Surrogate-model predictions for known or invented materials (not calculations):

[ML-r2SCAN+rVV10 with HSE06 band edges] Na(110) deposited on PbWO4(001) (scheelite type): n-type Schottky barrier height = 0.49 eV